Estimates for ideal, clean interfaces

| crystal | functional | remark | ideal work of separation (W_sep) [J/m^2] |
|---|---|---|---|
| I-4 Ni3P(100) on Pm-3m Pd3Sn(100) | ML-r²SCAN+rVV10 | - | 3.2 |
| CrB-type TaB(010)/orthorhombic GeF2(011) | ML-r²SCAN+rVV10 | this method failed a lab check: work of separation | 3.3 |
| cubic YSb(100)/tetragonal TaO2(100) | ML-r²SCAN+rVV10 | - | 1 |
| Pm-3m TmAu(110) on Fm-3m GeTe(110) | ML-r²SCAN+rVV10 | this method failed a lab check: work of separation | 1.7 |